ML estimates (not first-principles results):

Ti6ZrN5 (11-2) surface (C2/m) by ML-r²SCAN => adsorption energy of OH calculated with the r²SCAN functional -2.1 eV
MnRh12Al3 (114) surface (P4/mmm) by ML-RPBE => ΔE_COOH* (RPBE) -0.8 eV